Machine-learning estimates, not calculations

orthorhombic hafnium(IV) oxide (space group Pca2₁, No. 29), Ni–Se defect pair (Niᵢ–Se_O) by estimated HSE06 hybrid DFT (remark: shallow levels aren't counted) -> transition level above valence band (-2/-3) 5.95 eV
monoclinic hafnium zirconate (space group Pc, No. 7), W–Ti defect pair (WHf–TiHf), an ordered alloy by ML-HSE06 hybrid DFT (remark: shallow levels aren't counted) -> transition level above valence band (+2/+1) 3.18 eV